Be4Te3S in P-4m2 by ML-r²SCAN -> hole polaron mass 0.5 m_e